Estimated by a model fitted to DFT

## o-hafnium(IV) oxide (Pca21, orthorhombic), complex of an oxygen self-interstitial and a vanadium interstitial defect
ML-predicted HSE06 hybrid DFT results
remark: shallow levels aren't counted
(+/0) CTL above the VBM: 3.14 eV

## 4H-carborundum, boron–fluorine complex (B_{C}–F_{C})
ML-HSE06 hybrid DFT results
binding energy E_b ((B_{C}-F_{C})^{0} formed from B_{C}^{-} + F_{C}^{+}, energy released on pairing): 1 eV